Approximate values: calculated results with some random noise added.

System: amorphous HfSiO$_{4}$ with a CdHf metal gate (remark: a learned potential made the glass); functional: approximate DFT-r2SCAN; unrelaxed work of separation: about 1.1 J m⁻².
Evaluating the unrelaxed work of separation W$_{sep}$ for the ZrC(100)/1L α-In$_{2}$Se$_{3}$ (octahedral In down) junction with approximate r²SCAN+rVV10 gives about 0.3 J m⁻².
Q: What is the approximate DFT-r2SCAN unrelaxed work of separation for amorphous SiO$_{2}$ with a HfTa metal gate (remark: a learned potential made the glass)? A: 3.17 J m⁻².
Applied to the Pd(110)/1L HfSe$_{2}$ junction, approximate r²SCAN+rVV10 gives the unrelaxed work of separation W$_{sep}$ as about 1.3 J m⁻².
In the case of crystalline Mo3V on amorphous Al2O3 with 4.5 O/nm² between them (remark: a learned potential made the glass), the unrelaxed work of separation from approximate DFT-r2SCAN is 2.00 J m⁻².
For a system consisting of amorphous Al$_{2}$O$_{3}$ with a largely disordered NiTa metal gate (remark: a learned potential made the glass), the approximate DFT-r2SCAN unrelaxed work of separation is about 3.12 J m⁻².
Next is the W(110)/1L WSSe (S side down) junction, where approximate r²SCAN+rVV10 puts the unrelaxed work of separation W$_{sep}$ at 1.5 J m⁻².
Approximate DFT-r2SCAN | crystalline HfZrC2 on amorphous HfO2 with 7 O/nm² between them (remark: a learned potential made the glass) | unrelaxed work of separation | about 2.69 J m⁻²
